Approximate values from a learned model for real and hypothetical materials (not calculations).

1. monolayer arsenene on NiAl(110): ML-r²SCAN+rVV10 work per unit area to rigidly separate the interface 1.11 J m-2